* amorphous 56.5B2O3–17.4Nb2O5–26.1SiO2 (mol%): ML-r2SCAN with HSE06's shift (remark: a learned potential made the glass; this method failed a lab check) estimated E_g (Tauc) 4.80 eV
* In0.375Al0.625Sb/In0.5625Al0.4375As0.6875Sb0.3125 on InAs(001): ML-HSE06 + SOC (remark: this method failed a lab check) electron barrier from In0.375Al0.625Sb into In0.5625Al0.4375As0.6875Sb0.3125 -0.71 eV
* film of NaF (100) [Fm-3m] on RbYS2 (10-14) [R-3m]: ML-r2SCAN+rVV10 with HSE06 band edges hole barrier from NaF into RbYS2 -4.35 eV
* Cs15Ac5Nb4V6O40 in P-3m1: ML-r²SCAN high-frequency dielectric constant 3.24
* Al2Ru in No. 70, Si at the Al position: ML-DD-RSH-CAM (remark: further charges may be stable) ε(+/0) − E_v 0.50 eV
* As in Ti at 800 K: ML-r²SCAN grain boundary segregation free energy -0.46 eV
* interface of β-Al1.5In0.25Ga0.25O3 with β-Al0.75In0.5Ga0.75O3, strained to β-In0.5Ga1.5O3 (010): an ML model of a dielectric-dependent hybrid + SOC (remark: this method failed a lab check) hole barrier from β-Al1.5In0.25Ga0.25O3 into β-Al0.75In0.5Ga0.75O3 -0.18 eV
* ErS contact on ZnTe (001): ML-r2SCAN with HSE06 band edges (remark: this method failed a lab check; 4f levels left out) Schottky barrier to the conduction band 1.06 eV
* amorphous As80Al12Ga8 oxide: ML-r²SCAN (remark: a learned potential made the glass) static relative permittivity 7.8
* N3VZn2 in No. 36, interstitial N: ML-r2SCAN with HSE06 band edges (remark: further charges may be stable) ε(0/-) − E_v 1.97 eV
* ordered Ge0.9Si0.1 in No. 160, N at the Si position, defect formation energy minimized over growth conditions: ML-r2SCAN with HSE06 band edges (remark: further charges may be stable) formation energy for E_F in the middle of the band gap 3.32 eV
* amorphous Si64C23O13 at 1.909 g/cm³: ML-r2SCAN+rVV10 (remark: a learned potential made the glass) Young's modulus E 80 GPa